# Properties predicted by machine learning for materials that may not exist

[ML-DFT (r2SCAN)] triclinic Cs2TlSb7 (#2): r2SCAN Eg w/o SOC = 0.84 eV
[ML-DFT (r2SCAN)] tetragonal FrGa(NH2)4 (#85): r2SCAN Eg w/o SOC = 3.70 eV
[ML-DFT (r2SCAN)] rhombohedral Rb24LaSc7P16 (#146): r2SCAN Eg w/o SOC = 1.53 eV
[ML-DFT (r2SCAN)] monoclinic Fr2SiS2Se (#12): r2SCAN Eg w/o SOC = 2.97 eV
[ML-DFT (r2SCAN)] Bi2TeSe2 (R-3m): r2SCAN Eg w/o SOC = 1.04 eV
[ML-DFT (r2SCAN)] trigonal Ba2ZnO3 (#164): r2SCAN Eg w/o SOC = 2.78 eV
[ML-DFT (r2SCAN)] C4H14Rb2O9S4 (P-1): r2SCAN Eg w/o SOC = 4.75 eV
[ML-DFT (r2SCAN)] Li2TiNb4Hg2O15 (Cm): r2SCAN Eg w/o SOC = 2.53 eV
[ML-DFT (r2SCAN)] Ra3GaN3 (Pnma): r2SCAN Eg w/o SOC = 0.91 eV
[ML-DFT (r2SCAN)] monoclinic LiTl(SO4)2 (#12): r2SCAN Eg w/o SOC = 2.42 eV
[ML-DFT (r2SCAN)] orthorhombic K2CdBr4 (#55): r2SCAN Eg w/o SOC = 3.57 eV
[ML-DFT (r2SCAN)] orthorhombic BaSnF6 (#67): r2SCAN Eg w/o SOC = 6.06 eV